Properties predicted by machine learning:

formula; symmetry; method; C11 [GPa]
hexagonal CaBr2; P-62m, no. 189; ML-r2SCAN+rVV10; 45